Within ML-r²SCAN, orthorhombic Dy3Fe2Si3Ni4C3 (Cmcm) is found to have a bulk modulus B of 158 GPa.
The (211) surface of Sr2NbHf2 (Ibam) was studied in ML-r²SCAN+rVV10, where its workfunction equals 2.84 eV.
Within ML-r²SCAN+rVV10, P4_2/mnm CrO2 (100) grown on I4_1/amd Mo2N (101) (remark: this method failed a lab check) is found to have a work of separation W_sep of 4.22 J/m^2.
trigonal Pb3O(CrO3)Cr (P3m1) was studied in ML-r²SCAN+D4, where its enthalpy of formation equals -1.49 eV/atom.
Within ML-r²SCAN, dilute-limit Cu incorporation in Ag is found to have a solution energy referenced to the solute's elemental chemical potential of 0.42 eV.
monolayer Bi2Te3 on Co(10-10) was studied in ML-r²SCAN+rVV10, where its Wad (unrelaxed) equals 2.18 J/m^2.
Within ML-r²SCAN, monoclinic YMnW2O8 (P2/c) is found to have an optical permittivity ε_opt of 5.55.
monoclinic Ge20H39C10Br6N3 (Cm) was studied in ML-HSE, where its estimated electronic band gap equals 3.05 eV.
2L-CuMo2S2O6F6 was studied in ML-r²SCAN+rVV10 (remark: this method failed a lab check), where its ideal work of separation equals 0.268 J/m^2.
Within ML-r²SCAN, the neutral Al vacancy in cubic TiAl (Pm-3m) (Al-rich) is found to have an E_f of 2.22 eV.
Within ML-r²SCAN+rVV10 with HSE06 band edges, P-3m1 CaMg2As2 (0001) covered by P4mm BaTiO3 (110) is found to have a valence band offset ΔEv (positive if lower in CaMg2As2) of -3.37 eV.
Within ML-r²SCAN+rVV10, the (001) surface of Y2HgS4 (I-4m2) is found to have an ionization energy of 6.24 eV.
rhombohedral Y2Cu6ScIn3O12 (R-3) was studied in ML-r²SCAN+U, where its estimated electronic band gap equals 1.64 eV.
The (011) surface of NiZr2O4 (P21/c) was studied in ML-r²SCAN+U, where its ionization energy equals 4.14 eV.
Within ML-RPBE, the (10-1) surface of triclinic La4Zr3O12 (P-1) is found to have an energy of oxygen adsorption with the revised Perdew–Burke–Ernzerhof (RPBE) functional of 2.20 eV.
Within ML-r²SCAN+U and HSE06, triclinic Ba3Fe4V6O24 (P1) is found to have a static dielectric constant κ of 14.2.
P6_3/mmc Er (10-10)/Fm-3m CaO (100) was studied in ML-r²SCAN+rVV10 with HSE06 band edges (remark: this method failed a lab check; 4f levels left out), where its Ec − EF at the interface equals 0.76 eV.
Within ML-r²SCAN, Au in Ta at 600 K is found to have a segregation free energy at grain boundaries (ΔF_seg) of -0.55 eV.
the Ca (111)–YOF (0001) interface was studied in ML-r²SCAN+rVV10 (remark: this method failed a lab check), where its work of separation W_sep equals 0.48 J/m^2.
The (001) surface of monoclinic Cs2BaSiTe4 (C2/c) was studied in ML-r²SCAN+rVV10, where its surface formation energy equals 0.28 J/m^2.
Within ML-r²SCAN, the (112) surface of Li4ZrF8 (Pnma) (from the bulk band edges) is found to have an ionization energy of 9.67 eV.
Sc-doped hcp-Co at 450 K was studied in ML-r²SCAN, where its segregation free energy at grain boundaries (ΔF_seg) equals -0.74 eV.
I4_1/amd Sn (100) grown on Cmcm YGe3 (010) was studied in ML-r²SCAN+rVV10 (remark: this method failed a lab check), where its work of separation W_sep equals 1.81 J/m^2.
a-Ge17Sb26Si39Te18 was studied in an ML model of a learned potential, where its dens. equals 4.78 g/cc.